Surrogate-model predictions

[ML-r2SCAN+rVV10] fcc Co(100)/SiO2(001) [I-42d] junction (remark: this method failed a lab check: work of separation): work of separation (WoS) = 2.24 J/m^2
[ML-r2SCAN+rVV10] I4/m Ti4O5(001) on Pnma BaCl2(100) (remark: this method failed a lab check: work of separation): work of separation (WoS) = 0.61 J/m^2
[ML-r2SCAN+rVV10] hexagonal TiSe(10-10)/orthorhombic AuSn4(010) junction: work of separation (WoS) = 0.85 J/m^2
[ML-r2SCAN+rVV10] InSe(0001) [P6_3/mmc]/tetragonal PtS(101) junction: work of separation (WoS) = 0.27 J/m^2
[ML-r2SCAN+rVV10] P6/mmm LaCu2(0001) on Pnma Sb2S3(100) (remark: this method failed a lab check: work of separation): work of separation (WoS) = 2.49 J/m^2
[ML-r2SCAN+rVV10] fcc Pt(111)/monoclinic NbAs2(001) junction: work of separation (WoS) = 4.03 J/m^2
[ML-r2SCAN+rVV10] rutile RuO2(110)/hexagonal Mg(10-11) junction: work of separation (WoS) = 3.47 J/m^2
[ML-r2SCAN+rVV10] oP10-CrB4(101)/hexagonal ZnO(11-20) junction (remark: this method failed a lab check: work of separation): work of separation (WoS) = 2.42 J/m^2